Values estimated by a neural network (not first-principles results):

Q: What does ML-r²SCAN give for Sr2YTaO6 (Fm-3m)?
A: The estimated direct band gap with SOC is 4.02 eV.

Task: estimate the ML-r2SCAN+rVV10 shifted to the HSE06 gap result for Ba2GeS4 (Ama2, #40).
Answer: long-wavelength Δn 0.049

Q: What does ML-r²SCAN give for AuO2Sc (R-3m, #166) (calculated at 300 K)?
A: The percentage contribution of tunneling to thermal conductivity is 0.7.

Q: What does ML-r²SCAN give for Co4Ir2NiPt (P4/mmm, #123)?
A: The root mean square (RMS) electron velocity on the Fermi surface is 4.54 ×10⁵ m/s.

Q: What does ML-r2SCAN+rVV10 and r2SCAN give for Mg6S5Te3Ti (I-42d, #122)?
A: The effective e33 along the optimum direction is 0.23 C m⁻².

Task: estimate the ML-r²SCAN result for Fe7InO32P8 (P1, #1).
Answer: maximum local moment m_max 3.76 Bohr magnetons

Task: estimate the ML-r²SCAN result for Cr4CuZn3 (P4/mmm, #123).
Answer: atomization energy per atom with SOC 2.82 eV per atom

Task: estimate the ML-r²SCAN result for Ir5RhV2 (Amm2, #38).
Answer: stiffness coefficient c12 179 GPa